In place of calculations or measurements, all entries below give a machine-learned model's estimate of what the named method would yield. Some random noise has been added.

The estimated HSE06 result for the complex binding energy for neutral defects (positive = bound) of an interstitial S atom neighboring the Hf self-interstitial in m-HfO2 is 5.5 eV.
If you need the interstitial trapping energy (energy before capture minus energy after, neutral charge states throughout) for a vacancy decorated with three Sb on adjacent substitutional sites in diamond-cubic germanium (Fd-3m, no. 227) after capturing vanadium at an interstitial site, estimated HSE06 gives about 2.2 eV.
Here the interfacial work of separation (both surfaces relaxed, impurity retained by the one that binds it more strongly) for TiAl(101) deposited over 1/3 ML of silicon on Al-terminated 211 MAX-type Ti₂AlN(0001) (remark: not checked against measurements) is given by estimated r2SCAN as 2.1 J/m^2.
Modelling an overlayer of W(110) on Mn5Si3-type Ti₅Si₃(101̄0) with 10.6 atoms/nm² of manganese at the buried interface (remark: not checked against measurements) with estimated r2SCAN, one finds that the relaxed work of separation (cost per unit area of detaching the film, with the impurity on the more favourable face) is about 4.5 J/m^2.
The estimated HSE06 value of the pair binding energy (positive if bound) for neutral pair from neutral constituents for the Fe_Ge–Fe_Ge pair in α-Ge is 1.13 eV.
System: the Cu_Ge–Li_Si pair in zinc-blende SiGe (modeled as an ordered alloy); functional: estimated HSE06; binding energy (positive if they attract) (between neutral defects): 1.5 eV.
In this work, the binding energy (positive if they attract) (between neutral defects) for an Ag_i-Si_O pair in tetragonal tin(II) oxide at the estimated HSE06 level is about 0.85 eV.
For Cl on O's site next to interstitial Nb in rutile SnO2 (P42/mnm), we find the estimated HSE06 binding energy (positive if they attract) (between neutral defects) to be about -0.5 eV.
Evaluating the binding energy of the complex for neutral defects (positive = bound) for the ruthenium interstitial next to a sodium substitutional on silicon in 3C-silicon carbide with estimated HSE06 gives 2.7 eV.
The estimated HSE06 binding energy of the added interstitial for one gold atom in an interstitial position bound to a monovacancy with three In substituted in its first shell in diamond-cubic germanium (No. 227) (remark: all defects neutral) is 3.0 eV.
Turning to W on Sr's site next to interstitial Cr in tetragonal SrTiO3 (I4/mcm), the estimated HSE06 binding energy of the complex for neutral pair from neutral constituents (> 0 is attractive) amounts to 3.78 eV.
For the interfacial work of separation for an overlayer of Bi(0001) on MnP-type PtSi(111) with hydrogen at a coverage of 2.29 ML at the buried interface (remark: not checked against measurements), the estimated r2SCAN value is 0.1 J/m^2.
Note on the Te4V cluster in Si with one niobium atom in an interstitial position attached: trapping energy (energy released when the neutral cluster binds one more neutral interstitial) with estimated HSE06 is 0.4 eV.
Our estimated r2SCAN estimate of the segregation energy per dopant atom for tin substituting for Ge in the interfacial region of CoSi (FeSi type)/Ge(111) (remark: an idealized interface) is -0.76 eV.
The predicted Eb for neutral pair from neutral constituents (positive = bound) for Be on Si's site next to interstitial Ag in ZrSiO4 (I41/amd), using estimated HSE06, is 6.0 eV.
